Properties predicted by machine learning for materials that may not exist (not calculations).

## orthorhombic perovskite SrHfO3 in Pnma, no. 62, Hf–Sr exchange defect, charge: 0
ML-r2SCAN results
energy to exchange two nearby atoms: 4.5 eV

## Y2Tc2O7 in Fd-3m, no. 227, Y–Tc exchange defect, charge: 0
ML-r2SCAN+U results
energy to exchange two nearby atoms: 2.9 eV